Machine-learning estimates, not calculations

| crystal | functional | interfacial work of separation [J m⁻²] |
|---|---|---|
| RbLuS2(0001) covered by neodymium oxide (0001) | estimated r2SCAN+rVV10 | 0.24 |
| Y5Si3(10-10) covered by TmAu(110) | estimated r2SCAN+rVV10 | 2.45 |